Estimates, from a fitted model

ML-estimated volume per atom [Å³]:
V2RuO4F2 [Pnma, #62] is 11.73
H8SeS2Br2N4O2 is 13.39
Cs3Hf2P5Se18 is 30.4
Ba2CuCl2O2 [I4/mmm, #139] is 20.0
Pr3ZrSb5 is 27.2
ScNa4C4O7 is 12.88
V2H9C3Ag0.18N2.82O2F6 is 9.89
Sr1.9Ca0.1MnWO6 [I4/m] is 12.93